ML-r²SCAN+rVV10 with HSE06 band edges predicts that I4/mmm In(110) on Fm-3m CdF2(111) (remark: this method failed a lab check) has a φBp of 5.1 eV.
ML-HSE06+D3 gives HgAg2SnTe2O2 in C2 an estimated direct gap Eg^dir of 0.6 eV.
ML-r²SCAN predicts that a neutral vacant La site (Va(La)) in orthorhombic La5Mg2Te8 in #71 has a change in net magnetic moment per vacancy of 0.00 Bohr magnetons.
ML-r²SCAN gives tetragonal In2AuMg3V4 in #115 an average elastic wave velocity vm of 2.8 km s⁻¹.